Q: What does ML-DFT-r2SCAN give for a (321)-oriented cubic YAg₃Ti₄O₁₂ surface (Im3̄)?
A: The specific surface energy is 1.1 J/m².

Q: What does ML-DFT-r2SCAN give for trigonal LiMgSc₆Co₃Cu₃B₈ (P3̄m1)?
A: The bulk elastic modulus is 119 GPa.

Q: What does ML-r2SCAN with HSE06 band edges give for CdS(101̄0) with a Gd₃Si₅ overlayer (remark: this method failed a lab check; 4f levels left out)?
A: The n-type barrier height is -0.1 eV.

Task: estimate the ML-DFT-r2SCAN result for tetragonal Mn₄FeBi₂Pd₁₇ (P4₂/mmc).
Answer: intraband plasma frequency 3.2 eV

Task: estimate the ML-DFT-r2SCAN result for trigonal BaAl₂Si₂ (P3̄m1).
Answer: mean linear CTE at 300 K 11 10⁻⁶/K

Task: estimate the ML-HSE06 with spin-orbit coupling where it matters, over all directions result for BaNb2O6 (C2/c).
Answer: electron effective mass m* 1.9 m0

Q: What does ML-DFT-HSE06 give for monoclinic Tl₃MoF₆ (P2₁/c)?
A: The predicted E_gap is 2.7 eV.

Task: estimate the ML-r2SCAN+rVV10 result for Si2Se3 (R-3) (remark: without LO-TO splitting).
Answer: maximum zone-center phonon frequency (no LO-TO splitting) 541 cm^-1

Q: What does ML-r2SCAN+rVV10 give for Pb(111) on VN(110) (rock salt structure) (remark: this method failed a lab check)?
A: The ideal work of separation is 1.5 J/m².

Q: What does ML-r2SCAN+rVV10 with HSE06 band edges give for La₄Ti₃O₁₂(011̄2) (R3̄) with a KLaTe₂(0001) (R3̄m) overlayer, fit 2?
A: The valence-band edge of the film above that of the substrate is 2.0 eV.

Task: estimate the ML model of a learned potential result for amorphous Si₀.₄₅La₀.₃₆Mg₀.₁₂Ta₀.₀₇O₁.₇₃₅.
Answer: mass per unit volume 4.5 g cm⁻³

Q: What does ML-DFT-r2SCAN give for a (101̄0)-oriented hexagonal Ti₂Cu₃Al surface (P6₃/mmc)?
A: The r²SCAN adsorption energy of CH₃ is -0.2 eV.

Task: estimate the ML model of a dielectric-dependent hybrid+SOC result for the KNbO₃–BaSnO₃ heterointerface on SrZrO₃(001) (remark: this method failed a lab check).
Answer: conduction-band edge of the second layer above that of the first layer -0.2 eV

Task: estimate the ML-r2SCAN+rVV10 result for hexagonal Sr₃(BO₃)P (P6₃/mmc).
Answer: average lattice thermal conductivity κ_L at 300 K without isotope scattering (Boltzmann transport equation, r2SCAN) 3 W/(m·K)

Q: What does ML-r2SCAN+D3 give for amorphous Ge₀.₂₅As₀.₁₁S₀.₆₄ (remark: a learned potential made the glass)?
A: The formation energy E_f is -0.2 eV atom⁻¹.

Q: What does ML-r2SCAN+rVV10 give for monoclinic K₂PtSO (C2/c) (at T = 300 K)?
A: The isotopically pure κ_ph is 4 W/(m·K).